# Values estimated by a neural network

- LiCrLu2O5(OH) (space group P-1): ML-r²SCAN+U bulk modulus 115 GPa
- La2Zr2TaVN6 (space group P2/m): ML-DFT (r2SCAN) bulk modulus 210 GPa
- NbFe2Co4Al (space group P4/mmm, No. 123): ML-DFT (r2SCAN) bulk modulus 198 GPa
- CrBi7I7O27 (space group Fd-3m): ML-DFT (r2SCAN) bulk modulus 77 GPa